Estimates from a network trained on simulations for possibly hypothetical materials

formula  space group  functional  remark  predicted min. direct gap [eV]
Gd3O3(AsO4)  C2/m  ML-HSE06  -  5.20
SrCdGe2SeS4  P-1  ML-HSE06  -  2.46
C16H14MgN2O4  C2/c  ML-HSE06  -  4.03
Li2DyIrSe4  P212121  ML-r2SCAN  4f levels left out  1.40
Rb3UNp2S6  C2/m  ML-HSE06  -  0.84
SrZnCoF7  P21/c  ML-r2SCAN+U  -  2.28
Sr3SeS2  C2/c  ML-r2SCANh  -  3.72
NaBiO3  P-3c1  ML-HSE06  -  2.72
GaAsHTe  Pmn21  ML-HSE06+D3  -  1.63
MgAlAsSe  R3m  ML-HSE06  -  2.76
Cs12MnAg5BiTa5Te20Se4  F222  ML-HSE06  -  0.92
Be2V3Ga8PO20  P1  ML-r2SCAN+U  -  2.29
ZrGa8Sn3O20  P-1  ML-r2SCAN+U+rVV10  -  2.91
Rb2CaAg3RuO8  P-1  ML-r2SCAN  -  0.39
KTe2F9  P-1  ML-r2SCAN  -  5.49
Ba2SnF8  C2/m  ML-HSE06  -  6.83
SrBi2SiO3N2  Cmm2  ML-r2SCAN  -  2.13
GdBeThN3  P21/m  ML-r2SCAN  -  0.99
Cs2K4Ge3F24  P21  ML-r2SCAN  -  2.92
FrCs4AcN3Cl7  C2/m  ML-HSE06  -  4.28
Sc3GaO6  Pmmn  ML-HSE06  -  5.61
SrIrVO6  C2  ML-r2SCAN  -  0.57
Ag2HfSeO6  Fm-3m  ML-r2SCAN  -  1.68
KNaFeBr4  P21  ML-r2SCAN+U+rVV10  -  2.98